ML estimates for real and hypothetical materials (not calculations).

ML-r2SCAN gives Ni2AuAl(100) surface (space group #123) a work function of 4.52 eV.

ML-r²SCAN+rVV10 gives cubic ZnSe(111)A grown on monoclinic TiS3(001) (remark: this method failed a lab check) a work of separation of 0.35 J/m².

ML-r2SCAN predicts that ScRuB4(221) surface (space group #65) has an adsorption energy of H by r2SCAN of -1.07 eV.

ML-r2SCAN predicts that Pd14PtIn (space group #38) has a plasma frequency of 4.22 eV.

ML-r²SCAN+rVV10 gives Ge0.21Si0.53Te0.26 glass (remark: a learned potential made the glass) a Young's modulus of 59 GPa.

ML-r²SCAN+rVV10 predicts that hexagonal SrAgP(10-12) grown on tetragonal SnO2(110) (remark: this method failed a lab check) has a work of separation of 1.58 J/m².

ML-r2SCAN predicts that LiPt12 (space group #204) has a bulk modulus of 240 GPa.

ML-r²SCAN+rVV10 gives the N-terminated Ti3AlN(001)–Re(0001) interface (remark: this method failed a lab check) a work of separation of 3.80 J/m².

ML-r2SCAN gives the neutral point defect V_{B} in Hf2Co6B (space group #123) (B-rich limit) a formation energy of 1.46 eV.

ML-r²SCAN+rVV10 predicts that orthorhombic PdGe(101) grown on hexagonal CdSe(11-20) (remark: this method failed a lab check) has a work of separation of 0.98 J/m².

an ML model of a dielectric-dependent hybrid+SOC predicts that the PbZrxTi1−xO3 (x = 0.75)–NaTaO3 heterointerface, strained to SrHf0.75Ti0.25O3 (001) (remark: this method failed a lab check) has an electron barrier from the first layer into the second of -0.04 eV.

ML-r²SCAN+rVV10 gives BiAs3S6 (space group P21/m) a shear modulus of 14.9 GPa.